Estimates, from a fitted model

ML-estimated heat conductivity [W/mK]:
PrB₁.₄₆₇₅C₄.₄₀₂₅ is 26.0
Fmmm Sr₄Zr₃Se₁₀ is 0.83
I4/mcm Cs₀.₉₆Rb₀.₀₄Pb₂Br₅ is 0.313
LiCr₀.₉Ge₁.₁S₄ is 1.56
Ni2.7Pt0.3P is 10.5
Pr4Ge3WO15 is 1.96
NdPrO₃ is 2.03
Cd₂Ge₂AsP₅ is 2.26